Machine-learning estimates, not calculations

| Formula | Symmetry | System | Method | Result |
|---|---|---|---|---|
| monoclinic zirconia | P2_1/c | Ti_Zr–C_Zr complex | ML-estimated HSE06 hybrid DFT | binding energy (positive if they attract) (C_Zr(+1) + Ti_Zr(0) → C_Zr–Ti_Zr(+1)) 0.51 eV |
| HfZrO4 | Pc | La on Zr's site next to interstitial F, an ordered alloy | estimated HSE06 hybrid DFT | binding energy (positive if they attract) (La_Zr(-1) + F_i(-1) → La_Zr–F_i(-2)) 0.46 eV |
| zinc-blende InP | F-43m | O on P's site next to Zr on In's site | estimated HSE06 hybrid DFT | binding energy (positive if they attract) (O_P(0) + Zr_In(+1) + e⁻ → O_P–Zr_In(0)) 0.65 eV |
| theta-Al2O3 | C2/m | Mg on Al's site next to interstitial Mn | estimated HSE06 hybrid DFT | binding energy (positive if they attract) (between neutral defects) 4.61 eV |
| monoclinic hafnium oxide | - | Y_Hf–In_Hf complex | ML-HSE06 hybrid DFT | binding energy (positive if they attract) (between neutral defects) 1.06 eV |
| diamond cubic silicon | - | Co_i–Co_i complex | estimated HSE06 hybrid DFT | binding energy (positive if they attract) (Co_i(+1) + Co_i(+1) → Co_i–Co_i(+2)) -0.26 eV |
| 4H-silicon carbide | - | Vac_C–Li_Si complex | surrogate HSE06 hybrid DFT | binding energy (positive if they attract) (Li_Si(-2) + v_C(0) → Li_Si–v_C(-2)) 3.26 eV |
| α-quartz silica | - | Sn_Si–Na_Si complex | surrogate HSE06 hybrid DFT | binding energy (positive if they attract) (Na_Si(-2) + Sn_Si(0) → Na_Si–Sn_Si(-2)) 0.45 eV |